We used a machine-learned model to estimate what the named method would give for every value below; these are not calculations or measurements. Some random noise has been added.

Within ML-estimated DFT-r2SCAN, the interfacial work of separation (both surfaces relaxed, impurity retained by the one that binds it more strongly) for the Cu$_3$Au(111)-on-rutile-structured IrO$_2$(110) interface carrying F impurities at 8.3e14 cm⁻² (remark: not checked against measurements) comes to 1.2 J m-2.
Method: ML-estimated DFT-r2SCAN; property: work of separation (relaxed separated slabs minus the joined interface, per unit area, with the impurity on its preferred side); structure: Ca(111) on Al-terminated 211 MAX-structured Ti$_2$AlC(0001) with 1.1e15 atoms/cm² of C between them (remark: not checked against measurements); value: about 0.82 J m-2.
The table lists the ML-estimated r2SCAN+rVV10 interfacial work of separation (both surfaces relaxed, impurity retained by the one that binds it more strongly) for CuAu(101)/TiSi$_2$(111) (C54 type) with 1.5e14 atoms/cm² of O between film and substrate (remark: this method has passed no lab check, and failed one on pairs that react) as about 2.4 J m-2.
Note on an overlayer of Be(0001) on Mo-terminated rhombohedral MoB2-structured MoB$_2$(0001) with 0.43 ML of B at the buried interface (remark: not checked against measurements): relaxed interfacial work of separation with ML-estimated DFT-r2SCAN is 3.5 J m-2.
Going by ML-estimated r2SCAN+rVV10, the relaxed interfacial work of separation for a film of Os(0001) on delafossite-structured PdCoO$_2$(01$\bar{1}$2) with 0.25 ML of C at the interface (remark: this method has passed no lab check, and failed one on pairs that react) should be 2.3 J m-2.
If you need the work of separation (relaxed, with the impurity staying on whichever surface gives the lower energy) for the RuAl(110)-on-orthorhombic perovskite-structured YAlO$_3$(100) interface carrying S impurities at 5.3e14 cm⁻² (remark: this method failed a lab check: a work of adhesion's change between two substrates), ML-estimated r2SCAN+rVV10 gives 0.6 J m-2.
